crystal & symmetry & case & functional & remark & result \\
\hline
P2/c MgWO4(010) on Immm RbO(001) & - & - & ML-r²SCAN+rVV10 & this method failed a lab check & work of separation 0.33 J m-2 \\
cubic ZrRh$_3$(100) grown on orthorhombic FeAl$_6$(111) & - & - & ML-r²SCAN+rVV10 & this method failed a lab check & work of separation 5.38 J m-2 \\
Zn$_{16}$Hf$_7$MnO$_{32}$ & P2/m & - & ML-PBE0 & - & estimated bandgap 4.31 eV \\
MgB$_2$C$_8$N$_8$ & P$\bar{3}$m1 & - & ML-r²SCAN+rVV10 & - & CBM effective mass 2.68 m_0 \\
amorphous B77Al17Ni6 oxynitride with 59% N & - & - & ML-r²SCAN+rVV10 & a learned potential made the glass & formation energy relative to the pure elements -1.58 eV/atom \\
Bi$_{13}$HfGe$_7$Se$_7$ & C2 & - & ML-hybrid DFT (HSE06) & - & estimated bandgap 0.00 eV \\
Sc$_2$GeO & I$\bar{4}$2d & - & ML-hybrid DFT (HSE06) & - & estimated bandgap 0.04 eV \\
a-Si$_{0.71}$Ti$_{0.17}$Zn$_{0.12}$O$_x$ & - & - & ML-r²SCAN+rVV10 & a learned potential made the glass & Young's modulus 63 GPa \\
amorphous yttrium silicon titanium oxynitride (Y$_{0.49}$Si$_{0.43}$Ti$_{0.08}$O$_{1.388}$N$_{0.245}$) & - & - & ML-DFT (r2SCAN) & a learned potential made the glass & energy of formation (E$_{form}$) -3.08 eV/atom \\
K3GeBS5 & P-1 & - & ML-HSEsol & - & static dielectric constant κ 6.8 \\
B$_2$ZnTiO$_6$ & Amm2 & - & ML-DFT (r2SCAN) & - & E$_{form}$ -2.56 eV/atom \\
Ba$_5$Mg$_4$Ca$_4$ & Cm & - & ML-DFT (r2SCAN) & - & E$_{form}$ -0.01 eV/atom \\
Nb$_6$GaIr$_2$Ru$_9$ & P$\bar{4}$m2 & - & ML-DFT (r2SCAN) & - & G-modulus 101 GPa \\
amorphous Al32Te42Se26 & - & - & ML-r²SCAN with HSE06's shift & a learned potential made the glass; this method failed a lab check & estimated Tauc band gap 1.38 eV \\
Mg(10$\bar{1}$0)/single-layer GaTe & - & - & ML-r²SCAN+rVV10 with HSE06 band edges & this method failed a lab check & n-type Schottky barrier height 0.38 eV \\
CaBiF$_6$ & R$\bar{3}$ & (01$\bar{1}$2) facet & ML-DFT (r2SCAN) & - & E$_{vac}$ − E$_{VBM}$ 7.58 eV \\